Surrogate-model predictions

tetragonal YSi2 (101) covered by ScGe (001)
functional: surrogate r²SCAN+rVV10
work of separation: 1.67 J/m²

K2PtCl6 (100) covered by Ta3Al2C (100)
functional: surrogate r²SCAN+rVV10
remark: this method failed a lab check: work of separation
work of separation: 1.47 J/m²

Cu3NbS4 (110) covered by Ta2Se3 (10-1)
functional: surrogate r²SCAN+rVV10
remark: this method failed a lab check: work of separation
work of separation: 0.47 J/m²

Y2BiO2 (101) covered by Pd2Ge (11-21)
functional: surrogate r²SCAN+rVV10
work of separation: 1.4 J/m²